Estimated by a model fitted to DFT

| compound | method | remark | separation work [J/m²] |
|---|---|---|---|
| Im-3m Ta(110) on Pm-3m YbIn(111) | surrogate r2SCAN+rVV10 | - | 2.7 |
| hexagonal Ti3Se4(10-10) deposited on L21 Co2FeAl(111) | surrogate r2SCAN+rVV10 | - | 2.5 |
| cubic Cu3Au(111) deposited on L12 VIr3(111) | surrogate r2SCAN+rVV10 | - | 4.3 |
| Pm-3m YZn(100) on Pnma BaH2(001) | surrogate r2SCAN+rVV10 | this method failed a lab check: work of separation | 1.2 |
| α-Ti3SiC2(0001) deposited on trigonal CaMg2Sb2(0001) | surrogate r2SCAN+rVV10 | this method failed a lab check: work of separation | 2.2 |
| Pm-3m ThRh3(100) on R-3c AlF3(10-14) | surrogate r2SCAN+rVV10 | this method failed a lab check: work of separation | 0.8 |
| tetragonal ZrH2(101) deposited on rock-salt PaAs(100) | surrogate r2SCAN+rVV10 | - | 1.7 |
| tetragonal TiAl3(101) deposited on rock-salt LiF(100) | surrogate r2SCAN+rVV10 | this method failed a lab check: work of separation | 0.4 |